Q: What does ML-HSE06 + SOC give for In0.125Al0.3125Ga0.5625As/Al0.25Ga0.75As0.75Sb0.25 on Ge(110) (remark: this method failed a lab check)?
A: The hole barrier from the first layer into the second is -0.38 eV.

Q: What does ML-r2SCAN+U give for MnVCl₄ (manganese vanadium chloride) (Imma, orthorhombic)?
A: The hole mass is 13.5 m_e.

Q: What does ML-hybrid DFT (HSE06) give for CaLaTh₅SnPtPb₄ (Fm3̄m, cubic)?
A: The predicted band gap is 0.00 eV.

Task: estimate the ML-DFT (r2SCAN) result for crystalline PdTaN₂ on top of a-HfO₂, with 4.5 interfacial O atoms per nm² (remark: a learned potential made the glass).
Answer: unrelaxed work of separation 3.90 J/m²

Task: estimate the ML-DD-RSH-CAM result for oxygen replacing phosphorus in InPSb₂ (P4̄m2, tetragonal) (remark: further charges may be stable).
Answer: transition level above valence band (+1/0) 0.20 eV

Task: estimate the ML-r2SCAN+rVV10 result for a BiF₃(010) (Pnma)/ErAs(100) (Fm3̄m) junction (remark: this method failed a lab check).
Answer: work of separation 1.15 J/m²

Q: What does ML-r2SCAN+rVV10 give for a SrO(100) (Fm3̄m)/KAgO(110) (I4/mmm) junction, lattice match 2 (remark: this method failed a lab check)?
A: The work of separation is 0.41 J/m².

Q: What does ML-HSE06+D3 give for NAs (F4̄3m, cubic)?
A: The formation energy is 0.26 eV per atom.